Neural-network predictions for possibly hypothetical materials (not calculations).

When the (001) surface plane of tetragonal GdSeF (P4/nmm) (from the bulk band edges) is calculated with ML-r²SCAN, the ionization energy is 6.51 eV.
We ran ML-HSE06 on the (010) surface plane of triclinic Sm(VH2SO3)3·H2O (P-1) (from the bulk band edges) (remark: 4f levels left out) and found that its ionization energy is 6.22 eV.
When the (010) surface plane of orthorhombic Ba2HfS4 (Pnma) (from the bulk band edges) is calculated with ML-HSE06, the ionization energy is 6.33 eV.
When the (10-10) surface plane of trigonal SrBaSiO4 (P3) (from the bulk band edges) is calculated with ML-HSE06, the ionization energy is 5.56 eV.